Estimated by a model fitted to DFT

Fm-3m Cs2PtCl6(111) deposited on P-3m1 SrMg2N2(0001)
functional: estimated r²SCAN+rVV10
work per unit area to separate the interface into two free surfaces: 0.59 J m-2

tetragonal Ni$_3$P(100) on top of WC-type ZrTe(10-10)
functional: estimated r²SCAN+rVV10
work per unit area to separate the interface into two free surfaces: 1.36 J m-2